Values estimated by a neural network for known or invented materials

formula & symmetry & system & functional & result \\
\hline
Cr5GaTe3Ir6Pd2 & Immm & (001) surface & an ML model of the study of adsorption in HSE06+D4 (starting from r2SCAN's structures) & CO adsorption energy (HSE06+D4) -0.89 eV \\
(010) MoInTl surface & Cmcm, No. 63 & - & an ML model of the study of adsorption in HSE06 (starting from r2SCAN+rVV10's structures) & E$_{ads}$(H) from HSE06 0.16 eV \\
ZrVInC & P-3m1 & (0001) surface & ML-RPBE & E$_{ads}$(N) from RPBE -2.33 eV \\
(001) PuGeSe surface & P4/nmm, No. 129 & - & ML-RPBE & RPBE E$_{ad}$(OH) 0.33 eV \\